Surrogate-model predictions

With ML-predicted HSE, we obtain for Na_i–Ca_Al in wurtzite aluminum nitride a binding energy (positive if they attract) (Fermi level at mid-gap) of 0.79 eV.
With ML-predicted HSE, we obtain for O_Te–C_Te in zincblende cadmium telluride in F-43m, No. 216 a binding energy (positive if they attract) (C_Te(+2) + O_Te(0) → C_Te–O_Te(+2)) of 0.35 eV.
Calculations on Zn_Si–Ge_Si in 4H-silicon carbide with estimated HSE yield a binding energy (positive if they attract) (between neutral defects) of -0.05 eV.
Calculations on Fe on Hf's site next to Se on O's site in monoclinic HfO2 in P21/c with ML-estimated HSE yield a binding energy (positive if they attract) (Fe_Hf(+1) + Se_O(+4) → Fe_Hf–Se_O(+5)) of 1.91 eV.
Calculations on Ta_Si–Nb_Si in hafnium silicate in I41/amd, No. 141 with ML-predicted HSE yield a binding energy (positive if they attract) (Nb_Si(-1) + Ta_Si(-3) → Nb_Si–Ta_Si(-4)) of 0.14 eV.
With ML-predicted HSE, we obtain for Fe_i–Te_Si in silicon-I a binding energy (positive if they attract) (Te_Si(+2) + Fe_i(0) → Te_Si–Fe_i(+2)) of 0.13 eV.
With ML-predicted HSE, we obtain for Se_O–Ga_In in bixbyite indium oxide in Ia-3, No. 206 a binding energy (positive if they attract) (Ga_In(0) + Se_O(0) → Ga_In–Se_O(0)) of 0.51 eV.
With estimated HSE, we obtain for Sc_Hf–Ge_Zr in HZO in Pc, No. 7 (chemically ordered alloy) a binding energy (positive if they attract) (between neutral defects) of 0.34 eV.
Calculations on Ga_O–Cu_Zr in monoclinic zirconia with ML-predicted HSE yield a binding energy (positive if they attract) (Cu_Zr(-1) + Ga_O(+3) → Cu_Zr–Ga_O(+2)) of 4.29 eV.
With ML-predicted HSE, we obtain for B on Si's site next to interstitial C in beta-Si3N4 in P63/m a binding energy (positive if they attract) (Fermi level at the conduction band's bottom) of -0.61 eV.
With ML-HSE, we obtain for Cu_i–Cu_i in low quartz (silica) a binding energy (positive if they attract) (Cu_i(-1) + Cu_i(+1) → Cu_i–Cu_i(0)) of 2.58 eV.
With ML-HSE, we obtain for Mg_Sc–In_Sc in C-type scandium oxide a binding energy (positive if they attract) (Fermi level at the conduction band's bottom) of -0.32 eV.
With ML-estimated HSE, we obtain for interstitial Co next to interstitial Fe in cubic Y2O3 in Ia-3 a binding energy (positive if they attract) (Co_i(+2) + Fe_i(+3) → Co_i–Fe_i(+5)) of -1.5 eV.
Calculations on Nb_La–F_O in rhombohedral perovskite lanthanum aluminate with surrogate HSE yield a binding energy (positive if they attract) (between neutral defects) of 0.68 eV.
Calculations on Li_Ga–Hf_Ga in wurtzite gallium nitride with ML-predicted HSE yield a binding energy (positive if they attract) (between neutral defects) of 3.36 eV.
Calculations on Be_i–P_C in carbon in Fd-3m, No. 227 with estimated HSE yield a binding energy (positive if they attract) (P_C(0) + Be_i(0) + 2 e⁻ → P_C–Be_i(-2)) of 1.06 eV.
Calculations on Sb_Ge–C_Ge in germanium-I with ML-estimated HSE yield a binding energy (positive if they attract) (Fermi level at the conduction band's bottom) of 0.13 eV.
With surrogate HSE, we obtain for In on Ga's site next to Se on O's site in β-Ga2O3 in C2/m a binding energy (positive if they attract) (In_Ga(0) + Se_O(+2) → In_Ga–Se_O(+2)) of -0.08 eV.
With surrogate HSE, we obtain for Fe_i–Mn_B in c-boron nitride a binding energy (positive if they attract) (Mn_B(-1) + Fe_i(0) → Mn_B–Fe_i(-1)) of 1.36 eV.
With ML-HSE, we obtain for Cu_Zn–Ca_Zn in wurtzite zinc oxide in P63mc, No. 186 a binding energy (positive if they attract) (Ca_Zn(0) + Cu_Zn(+1) → Ca_Zn–Cu_Zn(+1)) of 0.08 eV.